Crystal & Symmetry & System & Theory & Remark & Result \\
\hline
N-terminated diamond(100) contacted by NbSi$_2$ & - & - & ML-DFT-r2SCAN & - & interface energy 3.41 J/m² \\
Li$_4$CuGa$_2$ & R$\bar{3}$m & (10$\bar{1}$4) surface plane & ML-DFT-r2SCAN & - & surface energy 0.78 J/m² \\
Al & P63/mmc & dilute Ga solute & ML-DFT-r2SCAN & - & heat of solution from its element 0.36 eV \\
LiSrN & P$\bar{6}$m2 & - & ML-r2SCAN+rVV10 & without LO-TO splitting & top optical phonon 599 cm⁻¹ \\
Mn$_3$ZnTe$_4$ & P$\bar{4}$3m & - & ML-r2SCAN and r2SCAN+rVV10 & - & electronic permittivity 6.89 \\
V$_2$W$_4$O$_{17}$ & P1 & (210) surface plane, from the bulk band edges & ML-DFT-r2SCAN & - & ionization potential 8.62 eV \\
NiAs2RhO6 & R-3 & - & ML-r2SCAN+U & - & hole mass 3.8 m_e \\
Mn$_3$Cr(PO$_4$)$_6$ & R3 & - & ML-r2SCAN+U & - & hole mass 9.1 m_e \\